Crystal & Symmetry & Functional & Sunlight absorbed by an opaque piece [%] \\
\hline
CaCuSe2 & P4/nmm & ML-r2SCAN+rVV10 & 61 \\